Machine-learning estimates, not calculations

| Formula | Functional | Remark | Work of separation per unit area [J m⁻²] |
|---|---|---|---|
| Pmn2_1 WTe2(001)/Fm-3m Cs2GeF6(111) interface | estimated r²SCAN+rVV10 | this method failed a lab check: work of separation | 0.19 |
| Fm-3m Ir(100) on Pnma LaFeO3(100) | estimated r²SCAN+rVV10 | this method failed a lab check: work of separation | 2.03 |
| Fm-3m LaN(100) on R-3m Sr3P2O8(01-12) | estimated r²SCAN+rVV10 | - | 0.8 |
| R32 Ni3Se2(10-11) on R-3m PdCoO2(01-12) | estimated r²SCAN+rVV10 | - | 1.48 |
| I4/mmm Pt2Si(101)/Fm-3m K2O(110) interface | estimated r²SCAN+rVV10 | this method failed a lab check: work of separation | 1.26 |
| Pnma Nb2C(011)/P2_1/c Ca3WO6(001) interface | estimated r²SCAN+rVV10 | this method failed a lab check: work of separation | 1.89 |
| P-6m2 MoC(10-10)/I-4 InPS4(100) interface | estimated r²SCAN+rVV10 | this method failed a lab check: work of separation | 1.29 |
| P63/mcm Zr5Si3(10-11) on Pm-3m MgAu(111) | estimated r²SCAN+rVV10 | - | 2.71 |
| Cmcm KCuO2(010)/F-43m BAs(111)A interface | estimated r²SCAN+rVV10 | - | 0.24 |
| Fm-3m TiN(100) on Fm-3m LaSb(100) | estimated r²SCAN+rVV10 | - | 0.91 |
| Pm-3n Nb3Au(111)/R-3m Y2C(0001) interface | estimated r²SCAN+rVV10 | - | 2.68 |
| C222_1 Y3TaO7(110)/Pnma Cd2GeAs4(100) interface | estimated r²SCAN+rVV10 | - | 0.9 |